Estimated by a model fitted to DFT

CaAgP(10-10)/PbS(100) by ML-estimated r2SCAN+rVV10 -> work per unit area to separate the interface into two free surfaces 1.2 J/m^2
P42/mnm IrO2(110) on Fm-3m KCl(110) by ML-estimated r2SCAN+rVV10 (remark: this method failed a lab check: work of separation) -> work per unit area to separate the interface into two free surfaces 0.9 J/m^2
Ir(111)/TiGe2(010) by ML-estimated r2SCAN+rVV10 -> work per unit area to separate the interface into two free surfaces 4 J/m^2
Ti2GaC(0001)/rhombohedral LaAlO3(0001) by ML-estimated r2SCAN+rVV10 (remark: this method failed a lab check: work of separation) -> work per unit area to separate the interface into two free surfaces 2 J/m^2